Machine-learning estimates, not calculations

formula & symmetry & case & method & remark & result \\
\hline
LiTaO3 & - & +2 state of Ge(i), rhombohedral & ML-predicted HSE06 & - & hopping barrier for long-range diffusion 1.64 eV \\
InGaZnO4 & P2/m & nearest-neighbour configuration of the Si-on-Ga substitution and the Y-on-Zn substitution, an ordered alloy & surrogate HSE06 & - & E_B (neutral) -0.16 eV \\
monoclinic HfO2 & - & Ti in place of one Hf atom next to a Be_i interstitial & ML-HSE06 & shallow levels aren't counted & +2/+1 level, VBM-referenced 3.01 eV \\
c-silicon & - & interstitial vanadium atom complexed with a substitutional C impurity & surrogate HSE06 hybrid DFT & shallow levels aren't counted & transition level above valence band (+1/0) 0.79 eV \\
monoclinic ZrO2 & - & complex of an empty Zr lattice site and an interstitial Ni atom at nearest-neighbour separation & ML-estimated HSE06 & shallow levels aren't counted & E(+1/0) − E_VBM 1.48 eV \\
hexagonal GaN & - & C_N-Y_Ga pair & ML-estimated HSE06 & - & binding energy of the complex formed via C_N(+3) + Y_Ga(0) → C_N–Y_Ga(+3) 0.8 eV \\
wurtzite AlN & - & Li in place of one Al atom paired with substitutional Si on the N sublattice & surrogate HSE06 & - & association energy for Li_Al(+1) + Si_N(+4) → Li_Al–Si_N(+5) 6.64 eV \\
wurtzite BeO & P63mc & complex of a vacant Be site and Ga occupying one Be site at nearest-neighbour separation & surrogate HSE06 & shallow levels aren't counted & -1/-3 level relative to the VBM 8.39 eV \\
cubic Y2O3 & Ia-3 & extra, interstitial lithium atom beside a Si_Y substitution & surrogate HSE06 & shallow levels aren't counted & thermodynamic -1/-2 level above the valence band 5.2 eV \\
α-Al2O3 & - & Cu on Al's site next to Zr on Al's site & ML-HSE06 & - & neutral complex dissociation energy 5.48 eV \\
CdTe & F-43m & Pt interstitial [+1], zinc-blende & ML-r2SCAN & - & hopping barrier for long-range diffusion 0.49 eV \\
sinoite (Si2N2O) & - & As_O-Fe_i pair & ML-estimated HSE06 & - & fixed-charge binding energy (q = 0) 1.54 eV \\
HfZrO4 & Pc & P at an O site beside Al in place of one Hf atom, an ordered alloy & ML-predicted HSE06 & - & binding energy (positive if they attract) (Al_Hf(-1) + P_O(+7) → Al_Hf–P_O(+6)) 3.45 eV \\
CuAu-I ordered InGaAs2 & P-4m2 & Ni_i defect next to the Mg_In substitutional defect, an ordered alloy & estimated HSE06 & - & neutral binding energy 0.66 eV \\
rutile GeO2 & - & C-on-O substitution and an interstitial H atom side by side & ML-predicted HSE06 & shallow levels aren't counted & ε(0/-1) measured down from the conduction band edge 1.71 eV \\
beta-Ga2O3 & - & S substituting for O adjacent to Se at a site normally held by O & ML-HSE06 & - & charge-neutral pair binding energy 0.06 eV \\
hexagonal La2O3 & - & vacancy on the lanthanum site beside a phosphorus atom occupying an oxygen site & ML-estimated HSE06 & - & energy lowering upon pairing, P_O(-1) + v_La(-3) → P_O–v_La(-4) 0.2 eV \\
SiGe & F-43m & Se migration by the interstitial mechanism, ordered zinc-blende, charge +2 & estimated r2SCAN & - & energy barrier for diffusion (excluding formation) 1.44 eV \\
3C-SiC & - & Sr(i) [+2] & surrogate r2SCAN & - & migration barrier 1.95 eV \\
wurtzite ZnO & P63mc & nearest-neighbour pair of an extra Zn atom between lattice sites and substitutional K on the Zn site & ML-estimated HSE06 & - & binding energy of the +1 complex 1.73 eV \\
zinc-blende GaP & - & I occupying one P site as a nearest neighbour of S substituting for P & surrogate HSE06 & - & equilibrium binding energy at the conduction band's bottom 0.12 eV \\
BN & F-43m & Re at a site normally held by B adjacent to the S_N substitutional defect & ML-predicted HSE06 & shallow levels aren't counted & ε(0/-1) measured down from the conduction band edge 0.38 eV \\
germanium-I & - & interstitial vanadium atom paired with an interstitial vanadium atom & ML-estimated HSE06 & - & binding energy (positive if they attract) (between neutral defects) 1.3 eV \\
beta-Si3N4 & P63/m & C_i defect next to substitutional In on the Si site & ML-HSE06 & shallow levels aren't counted & energy of the -2/-3 transition above the valence band top 4.56 eV \\